Estimated by a model fitted to DFT

Co2FeAl(110) [Fm-3m] on scandium trialuminide (111) [Pm-3m] by ML-estimated r2SCAN+rVV10 → work of separation 3.47 J/m²
Cmcm ZrSi2(001) on Pa-3 FeS2(100) by ML-estimated r2SCAN+rVV10 (remark: this method failed a lab check: work of separation) → work of separation 1.54 J/m²
P21/c MoO2(10-1) on P-3m1 HfSe2(0001) by ML-estimated r2SCAN+rVV10 (remark: this method failed a lab check: work of separation) → work of separation 0.21 J/m²
Pt2B(10-10) [P63/mmc] on aluminum nitride (10-10) [P63mc] by ML-estimated r2SCAN+rVV10 (remark: this method failed a lab check: work of separation) → work of separation 2.87 J/m²
P63/mmc RhTe(10-10) on P4132 Mo3Al2C(100) by ML-estimated r2SCAN+rVV10 → work of separation 2.18 J/m²
Fm-3m Rh2P(110) on Ibam SiS2(100) by ML-estimated r2SCAN+rVV10 (remark: this method failed a lab check: work of separation) → work of separation 0.43 J/m²
mercuric fluoride (111) [Fm-3m] on lutetium phosphate (100) [I41/amd] by ML-estimated r2SCAN+rVV10 → work of separation 1.25 J/m²
calcium molybdate (112) [I41/a] on calcium fluoride (111) [Fm-3m] by ML-estimated r2SCAN+rVV10 → work of separation 0.83 J/m²
TaMoN(001) [P4/nmm] on niobium carbide (100) [Fm-3m] by ML-estimated r2SCAN+rVV10 → work of separation 3.83 J/m²
HfW2(110) [Fd-3m] on nickel(100) [Fm-3m] by ML-estimated r2SCAN+rVV10 → work of separation 4.98 J/m²
Pb(001) on ZrO2(101) (tetragonal zirconia structure) by ML-estimated r2SCAN+rVV10 (remark: this method failed a lab check: a work of adhesion's change between two substrates) → work of separation 0.41 J/m²
Ni3Sn4(100) [C2/m] on indium germanate (110) [C2/m] by ML-estimated r2SCAN+rVV10 (remark: this method failed a lab check: work of separation) → work of separation 1.4 J/m²